Estimates, from a fitted model

Each compound, then its ML-estimated forbidden gap [eV]
Cr$_2$Cd$_{0.64}$Cu$_{0.36}$S$_4$ 1.31
Cd$_{0.73}$Zn$_{0.27}$Se 1.87
MnCo(GeO2)2 2.29
CoP0.12As1.88 0.38
DyTeRhO$_6$ 2.33
Ga$_4$GeC$_4$ 1.83
Sr2ZnSO6 5.57
Ag$_{0.02}$Cu$_{1.98}$CdSnS$_4$ 1.38
Be$_3$SeO$_6$ 5.04
Al$_{0.95}$Ga$_{0.05}$As$_{0.29}$Sb$_{0.71}$ 1.53
Ce$_{0.95}$Sm$_{0.05}$O$_2$F$_{0.0042}$ 3.21
Li0.8Ag0.2CrP2S7 1.50
GaLu$_2$S$_4$F (space group C2/m) 2.69
Ag$_2$GeSe$_{0.71}$S$_{2.29}$ 1.79
KInSnS$_{3.76}$Se$_{0.24}$ 2.46
Ge0.12Sn0.88S 1.23